A fitted model's guesses for possibly hypothetical materials (not simulated directly)

* La8ZrTe14W7 [R3m]: ML-r²SCAN+rVV10 colour parameter L* 67.9
* La11Zn3Pd2Rh4 [P-6m2]: ML-DFT (r2SCAN) colour parameter L* 77.2
* Sc6RhPt [I4/mmm]: ML-DFT (r2SCAN) colour parameter L* 73.0
* Zr4GeC2Au [Cm]: ML-DFT (r2SCAN) colour parameter L* 73.3
* Sr2Ir3InSb4 [P-4m2]: ML-DFT (r2SCAN) colour parameter L* 70.7
* Y3ZrZn12 [P4/mmm]: ML-DFT (r2SCAN) colour parameter L* 78.7
* BaMg2Te2 [P2_1/m]: ML-r²SCAN+rVV10 colour parameter L* 54.9
* Ba2Pd2GaSn3 [Cm]: ML-DFT (r2SCAN) colour parameter L* 71.8
* Ag2Pd14Bi9 [I4/m]: ML-DFT (r2SCAN) colour parameter L* 81.3
* Au2SnSi [Fm-3m]: ML-DFT (r2SCAN) colour parameter L* 92.4
* Sc4AlGa4Cu17Si3 [C2/m]: ML-DFT (r2SCAN) colour parameter L* 78.6
* BaPdAg3 [Cmcm]: ML-DFT (r2SCAN) colour parameter L* 77.7